Crystal	Symmetry	Theory	E_form [eV atom⁻¹]
Cr₇F₄₅MoRb₇Tl₁₄	Amm2	ML-r2SCAN+U	-2.66
BiFeLi₄O₁₂Te₂	P1	ML-r²SCAN	-1.54
CeGeLaRh₃Sb	Pm	ML-r²SCAN	-0.98
CuMgSnVO6	P-1	ML-r2SCAN+U	-2.07
Cl₆In₂RbY	R3	ML-r2SCAN+rVV10	-1.93
Cr₂La₂O₂OsRu	P4̄m2	ML-r²SCAN	-1.42
Mn₂O₆TeZn	R3	ML-r2SCAN+U+rVV10	-1.70
Ga₃Ho₂Mo₂	C2/m	ML-r²SCAN	-0.39
Bi₂Cs₂N₃Nb₃Se₄	P3m1	ML-r2SCAN+rVV10	-1.00
BaMgZnBi4Au3	I-4	ML-r2SCAN+rVV10	-0.31
Co₂O₇Ra₃	P2/c	ML-r²SCAN	-1.99
CaO₆SnZr₂	P2₁/c	ML-r2SCAN+rVV10	-3.16